At the ML-r2SCAN+rVV10 with HSE06 band edges level, the InGaP₂(100) [P4̄m2] [zincblende (110)]/CaGeN₂(001) [I4̄2d] heterojunction shows a VBO (InGaP₂ relative to CaGeN₂) of 1.00 eV.